Formula, Symmetry, Theory, Rigidity modulus [GPa]
Co6PdGe2Si4, No. 191, ML-DFT (PBEsol), 109